Machine-learning estimates, not calculations

At the estimated HSE06 level, a nearest-neighbor pair of indium on the aluminum site and carbon in place of one aluminum atom in zinc-blende AlAs (remark: shallow levels aren't counted) shows a thermodynamic charge transition level (0/-1) from the valence band of 1.62 eV.

At the ML-HSE06 level, a complex of Be replacing an In atom and a Sc atom occupying a Ga site in InGaZnO4 (space group P2/m) (an ordered alloy) (remark: shallow levels aren't counted) shows a ε(0/-1) referenced to the valence band edge of 0.84 eV.

At the ML-estimated HSE06 level, a nearest-neighbor pair of Fe replacing an Al atom and F at an O site in θ-Al2O3 (space group C2/m) (remark: shallow levels aren't counted) shows a thermodynamic charge transition level (-1/-2) from the valence band of 6.39 eV.

At the ML-estimated HSE06 level, interstitial lithium beside selenium in place of one oxygen atom in cubic In2O3 (remark: shallow levels aren't counted) shows a location of ε(+7/+5) above the valence band edge of 0.24 eV.